Estimates for ideal, clean interfaces

{"formula": "cubic ScPt3(100)/tetragonal AlInAs2(100) [zincblende (110)]", "xc": "ML-estimated r²SCAN+rVV10", "remark": "this method failed a lab check: work of separation", "work per unit area to separate the interface into two free surfaces [J m-2]": 2.8}
{"formula": "tetragonal BaMoO4(101)/monoclinic Zn2V2O7(110)", "xc": "ML-estimated r²SCAN+rVV10", "work per unit area to separate the interface into two free surfaces [J m-2]": 0.6}